Neural-network predictions for real and hypothetical materials:

* KBiS₂O₈ (10-11) (R32, #155), from the bulk band edges: ML-HSE06 ionization energy 7.97 eV
* double perovskite MoCoBa₂O₆ (100), from the bulk band edges: ML-r2SCAN+U ionization energy 3.55 eV
* ZrBaGeO₅ (100) (C2/c, #15), from the bulk band edges: ML-HSE06 ionization energy 7.21 eV
* LaMgBi2HSe5 (Cc), (101) surface, from the bulk band edges: ML-HSE06 ionization energy 5.61 eV
* Nd₄TeSeO₄ (001) (P-4m2, #115), from the bulk band edges: ML-r²SCAN (remark: 4f levels left out) ionization energy 6.15 eV
* AlCd₂CuS₄ (001) (I-42m, #121), from the bulk band edges: ML-HSE06 ionization energy 5.44 eV
* DyMoO4Br (C2/m), (001) surface, from the bulk band edges: ML-r²SCAN (remark: 4f levels left out) ionization energy 7.75 eV
* HgLi₂S₂ (101) (C2/m, #12), from the bulk band edges: ML-r2SCAN+rVV10 ionization energy 5.73 eV
* CaCo2O4 (C2/m), (10-1) surface, from the bulk band edges: ML-r²SCAN ionization energy 4.82 eV
* Ta₂Bi₄O₁₁ (111) (P-1, #2), from the bulk band edges: ML-r²SCAN ionization energy 5.99 eV
* ZnCu₂O₃ (010) (Pmmn, #59), from the bulk band edges: ML-r²SCAN ionization energy 5.13 eV
* Sr2BiAlS5 (Pnma), (010) surface, from the bulk band edges: ML-r2SCAN+rVV10 ionization energy 4.32 eV